Read every value below as a machine-learned estimate of what the stated method would give, not as a calculation or measurement. Some random noise has been added.

We report the surrogate HSE06 neutral binding energy (referenced to the two isolated neutral defects, positive if pairing is favoured) for the first-neighbour pair formed by the Zr_i defect and Li substituting for B in BN (P63/mmc) as 7.9 eV.
For the binding energy (neutral pair relative to its separate neutral parts, positive if bound) for a defect pair in zinc-blende BAs with an extra Ag atom between lattice sites next to an extra Pt atom between lattice sites, the surrogate HSE06 value is 2.0 eV.
The segregation energy (minimum dopant energy over interface sites minus its energy within the semiconductor) that surrogate r2SCAN assigns to the Mo interstitial at the YPt2/Si(001) interface (remark: an idealized interface) is -2.0 eV.
Result for the V_O defect as a nearest neighbour of the B_Hf substitutional defect in HfO2 (Pca21) (remark: all defects neutral), surrogate HSE06 level, pairwise binding energy: 3.88 eV.
Question: For the 1NN complex of an extra Sc atom between lattice sites with Co substituting for Ga in zinc-blende GaAs, what is the pair binding energy (neutral charge states, negative if unbound) in surrogate HSE06? Answer: 1.62 eV.
Checked the surrogate r2SCAN+rVV10 film-substrate work of separation (including relaxation, with the impurity remaining on the surface where it is more stable) for the In(101)-on-TaN-ended Ta2N(11-21) (ε-Fe2N structure) interface carrying a sheet density of 6.9e14 H atoms per cm² (remark: this method has passed no lab check, and failed one on pairs that react) and got 1.3 J/m2.
The relaxed work of separation (impurity left on the energetically preferred surface) for Rh(001) deposited over 0.40 ML of Cr on fluorite-type CaF2(111) (remark: this method failed a lab check: a work of adhesion's change between two substrates), according to surrogate r2SCAN+rVV10, is about 1.0 J/m2.
Checked the surrogate r2SCAN+rVV10 relaxed separation energy per unit area for the interface between TiN(001) and VB(101) (CrB structure) containing 7.4 H atoms per square nanometre (remark: this method has passed no lab check, and failed one on pairs that react) and got 1.68 J/m².
In this work, the interfacial segregation energy (energy at the preferred interface site, taking the semiconductor interior as zero) for one Na atom in an interstitial position at the interface of amorphous La0.9Ga0.1O1.5 on SiGe(001) (remark: an idealized interface; a learned potential made the glass) at the surrogate r2SCAN level is -3.3 eV.
Using surrogate r2SCAN, we find that the bulk-to-interface segregation energy for a single W interstitial at the interface between Cr and Ge(001) (remark: an idealized interface) is -4.0 eV.
For the Sc_i defect at the boundary between Si(001) and a film of NbRh3 (remark: an idealized interface), the bulk-to-interface segregation energy at the surrogate r2SCAN level of theory is -2.59 eV.
The predicted association energy (energy released on pairing, with all species neutral) for a single Ca atom replacing Ge immediately neighbouring the Li_Ge substitutional defect in germanium, using surrogate HSE06, is 2.9 eV.
